Properties predicted by machine learning for possibly hypothetical materials (not calculations)

When Cd2SnMoO6 (#14) is calculated with ML-r2SCAN, the average acoustic velocity is 3.56 km/s. We ran ML-r2SCAN on LaAu4Ga3 (P2/m) and found that its average acoustic velocity is 1.65 km/s. When BaAg2Au (R3m) is calculated with ML-r2SCAN, the average acoustic velocity is 1.68 km/s. When MnCrS3 (#167) is calculated with ML-r2SCAN+U, the average acoustic velocity is 3.80 km/s. We ran ML-r2SCAN+rVV10 on CeYSb (P4/nmm) and found that its average acoustic velocity is 2.57 km/s. We ran ML-r2SCAN+rVV10 on RuPtS4 (P2/m) and found that its average acoustic velocity is 2.71 km/s. When LaNb2Pt2 (#139) is calculated with ML-r2SCAN, the average acoustic velocity is 2.34 km/s. We ran ML-r2SCAN on Ir2BLa (#225) and found that its average acoustic velocity is 2.05 km/s. When DyPtZn (Pnma) is calculated with ML-r2SCAN, the average acoustic velocity is 1.81 km/s. When Lu9In21BiO9 (Imm2) is calculated with ML-r2SCAN, the average acoustic velocity is 1.99 km/s. We ran ML-r2SCAN+rVV10 on Ta2CuSe6 (#12) and found that its average acoustic velocity is 1.80 km/s. When ordered Zr0.25Hf0.75Pd (#126) is calculated with ML-r2SCAN, the average acoustic velocity is 1.89 km/s. We ran ML-r2SCAN on Er8CoZr3 (P63mc) and found that its average acoustic velocity is 2.04 km/s. We ran ML-r2SCAN on Nb5Sn3 (P63/mcm) and found that its average acoustic velocity is 2.86 km/s. When Mg3CuOs2 (#15) is calculated with ML-r2SCAN, the average acoustic velocity is 2.79 km/s. When Ni2Al2Sc (#129) is calculated with ML-r2SCAN, the average acoustic velocity is 3.29 km/s. We ran ML-r2SCAN on CaY4Ga5 (#123) and found that its average acoustic velocity is 2.72 km/s. When AgGdGeO4 (#62) is calculated with ML-r2SCAN, the average acoustic velocity is 2.63 km/s. We ran ML-r2SCAN on CrPd16Si15 (#8) and found that its average acoustic velocity is 3.12 km/s. We ran ML-r2SCAN on Ba3MgIn2Ga4Pd (I-43m) and found that its average acoustic velocity is 2.03 km/s. When CaLi2GeF8 (#10) is calculated with ML-r2SCAN, the average acoustic velocity is 3.12 km/s. We ran ML-r2SCAN+rVV10 on Sb2Ir2RuO10 (#63) and found that its average acoustic velocity is 3.85 km/s. When BaZnMg4 (#216) is calculated with ML-r2SCAN, the average acoustic velocity is 2.41 km/s. We ran ML-r2SCAN+rVV10 on AlSiSe (#166) and found that its average acoustic velocity is 3.05 km/s.